Machine-learning estimates, not calculations

Within ML-predicted HSE, the Pt_C–Sn_C pair in 4H-carborundum in P6_3mc is found to have an association energy for Pt_C^{••} + Sn_C^{•} → (Pt_C–Sn_C)^{•••} (positive if bound) of 0.19 eV.
The La_Al–Li_Al pair in α-aluminium oxide was studied in ML-estimated HSE, where its association energy for EF at midgap (positive if bound) equals 0.29 eV.
The Fe_B–S_N pair in boron nitride in F-43m was studied in ML-predicted HSE (remark: shallow levels aren't counted), where its charge-state transition level (0/−) under the CBM equals 0.05 eV.
Within ML-estimated HSE, the Cu_i–F_i pair in m-hafnium dioxide is found to have an association energy for Cu_i^{••} + F_i^{×} → (Cu_i–F_i)^{••} (positive if bound) of 0.57 eV.
The Ag_Si–Se_Si pair in elemental silicon was studied in ML-estimated HSE, where its association energy for Ag_Si^{×} + Se_Si^{•} → (Ag_Si–Se_Si)^{•} (positive if bound) equals 1.76 eV.
Within ML-estimated HSE, the B_Al–In_Al pair in aluminium nitride is found to have an association energy for B_Al^{•} + In_Al^{×} → (B_Al–In_Al)^{•} (positive if bound) of 0.28 eV.
Within estimated HSE, As on Si's site next to Sn on Si's site in β-Si3N4 in P63/m (remark: shallow levels aren't counted) is found to have a charge-state transition level (−/3−) under the CBM of 1.15 eV.
Sb migration by the interstitial mechanism in HfSiO4 in I41/amd (zircon-type, charge +1) was studied in ML-predicted HSE, where its migration barrier equals 0.64 eV.
Arsenic diffusing interstitially in zinc(II) oxide (q = +5) was studied in surrogate r²SCAN, where its migration barrier equals 2.04 eV.
The Sr_Ti–V_Ti pair in anatase (titania) was studied in ML-estimated HSE (remark: shallow levels aren't counted), where its charge-state transition level (0/2−) under the CBM equals 1.96 eV.
The B_Sn–Ca_Sn pair in rutile stannic oxide in P4_2/mnm was studied in surrogate HSE (remark: shallow levels aren't counted), where its charge-state transition level (0/−) referenced to the VBM equals 1.05 eV.
Within ML-HSE, the Mg_W–Mo_W pair in tungstenite (tungsten disulphide) in P6_3/mmc (remark: shallow levels aren't counted) is found to have a charge-state transition level (−/2−) referenced to the VBM of 0.68 eV.
The Au_Ge–P_Ge pair in zinc-blende Si0.5Ge0.5 in F-43m (an ordered alloy) was studied in surrogate HSE, where its association energy for Au_Ge′′ + P_Ge^{•} → (Au_Ge–P_Ge)′ (positive if bound) equals 0.74 eV.
Na on Zn's site next to Sc on In's site in InGaZnO4 in P2/m (an ordered alloy) was studied in ML-estimated HSE (remark: shallow levels aren't counted), where its charge-state transition level (+/0) referenced to the VBM equals 0.19 eV.
Within ML-estimated HSE, the Sn_Ga–Ti_Ga pair in gallium(III) nitride (remark: shallow levels aren't counted) is found to have a charge-state transition level (2+/+) under the CBM of 0.81 eV.
Within estimated r²SCAN, phosphorus diffusing interstitially in zinc telluride (q = -1) is found to have a migration barrier of 0.62 eV.